Surrogate-model predictions

Compound; Theory; Interfacial work of separation [J/m²]
cubic FeCo (110)/hexagonal Hf₅Al₃N (0001) junction; ML-estimated r2SCAN+rVV10; 4.1